hexagonal BaNaSb (P-6m2) was studied in ML-r²SCAN+rVV10, where its estimated slope of E_g versus the natural logarithm of volume equals 0.6 eV.
tetragonal Ga2SiS (I-42d) was studied in ML-DFT-r2SCAN, where its estimated slope of E_g versus the natural logarithm of volume equals -1.8 eV.
cubic Li8At7Br (Fm-3m) was studied in ML-r²SCAN+rVV10, where its estimated slope of E_g versus the natural logarithm of volume equals -2.6 eV.
rhombohedral Bi2CaSnO6 (R3) was studied in ML-DFT-r2SCAN, where its estimated slope of E_g versus the natural logarithm of volume equals 0.3 eV.
orthorhombic H2TeO3 (P212121) was studied in ML-r²SCAN+rVV10, where its estimated slope of E_g versus the natural logarithm of volume equals 1.2 eV.
GeSeF2 (Pnna) was studied in ML-r²SCAN+rVV10, where its estimated slope of E_g versus the natural logarithm of volume equals 2.0 eV.
Within ML-DFT-r2SCAN, hexagonal NaBr (P63mc) is found to have an estimated slope of E_g versus the natural logarithm of volume of -2.0 eV.
monoclinic CaY2HfSe6 (C2) was studied in ML-DFT-r2SCAN, where its estimated slope of E_g versus the natural logarithm of volume equals 2.8 eV.
orthorhombic Rb3AsO4 (Pnma) was studied in ML-DFT-r2SCAN, where its estimated slope of E_g versus the natural logarithm of volume equals -3.9 eV.
monoclinic Ba2ZrF8 (C2/m) was studied in ML-r²SCAN+U, where its estimated slope of E_g versus the natural logarithm of volume equals -0.7 eV.
trigonal NdLi2InO4 (P-3m1) was studied in ML-DFT-r2SCAN (remark: 4f levels left out), where its estimated slope of E_g versus the natural logarithm of volume equals -4.7 eV.